Values estimated by a neural network for real and hypothetical materials (not calculations).

ML-r2SCAN run on ZrNi2Ga on InAlAs2(001) finished: interface energy = 0.30 J/m2